Surrogate-model predictions

Crystal, Functional, Remark, W_sep [J m-2]
Cmcm TiSi2(010) on Fm-3m Ag(111), ML-estimated r2SCAN+rVV10, -, 2.31
RuSi(110)/Cr(110) interface, ML-estimated r2SCAN+rVV10, "this method has passed no lab check, and failed one on pairs that react", 4.48
rhombohedral InSe(0001)/RbBr(100), ML-estimated r2SCAN+rVV10, -, 0.19
Fm-3m Rh(111) on Fd-3m MgAl2O4(100), ML-estimated r2SCAN+rVV10, this method failed a lab check: work of separation, 1.56
LiZn(110)/δ-NbN(100), ML-estimated r2SCAN+rVV10, -, 1.55
SrS(100)/CaBr2(100), ML-estimated r2SCAN+rVV10, -, 0.5
Ti2N(110)/YPO4(100), ML-estimated r2SCAN+rVV10, this method failed a lab check: work of separation, 1.71
Pnma FeB(001) on I41md NbP(101), ML-estimated r2SCAN+rVV10, -, 3.17
Mg(0001)/CoSn2(100), ML-estimated r2SCAN+rVV10, -, 1.51
RuO2(100)/KBr(110), ML-estimated r2SCAN+rVV10, this method failed a lab check: work of separation, 0.43
SrBi2Ta2O9(100)/MgAl2O4(100), ML-estimated r2SCAN+rVV10, -, 3.83
NdMg2(111)/Hf2Ge(211), ML-estimated r2SCAN+rVV10, -, 2.4
AgAlSe2(101)/MgO(100), ML-estimated r2SCAN+rVV10, -, 0.73
Cmcm ScGe(010) on P42/nmc ZrO2(100), ML-estimated r2SCAN+rVV10, this method failed a lab check: work of separation, 1.96
MoO2(−101)/Tl(0001) interface, ML-estimated r2SCAN+rVV10, "this method has passed no lab check, and failed one on pairs that react", 0.67
MgB2(10-10)/AgInS2(110), ML-estimated r2SCAN+rVV10, this method failed a lab check: work of separation, 1.58